# Estimates from a network trained on simulations

compound & space group & case & method & result \\
\hline
VSrCsCl6 & P312 & - & ML-r²SCAN+U+rVV10 shifted to the HSE06 gap & maximum theoretical PV efficiency for a 0.5-micrometer-thick absorber (direct absorption only) 1.1 % \\
Bi3Sr5 & P63/mcm & - & ML-r²SCAN+rVV10 & E_form (SOC) -1.08 eV atom⁻¹ \\
In9Sr5 & R-3m & - & ML-DFT-r2SCAN & unscreened Drude plasma frequency ħω_p 3.07 eV \\
Ru2Ra6ON6 & R-3 & - & ML-DFT-r2SCAN & max. atomic-sphere spin moment ms 0.67 μ_B \\
CoAgRuY2 & P4/mmm & - & ML-DFT-r2SCAN & Poisson's ratio 0.326 \\
ZrTeS5 & P-1 & - & ML-DFT-r2SCAN & electron polaron effective mass 0.89 m_e \\
Hf7Ba2O16 & R-3 & 300 K & ML-DFT-r2SCAN & percentage contribution of tunneling to thermal conductivity 11.9 \\
Sr2MoO5 & P3m1 & - & ML-DFT-r2SCAN & IIR of the strongest band 1719 km/mol \\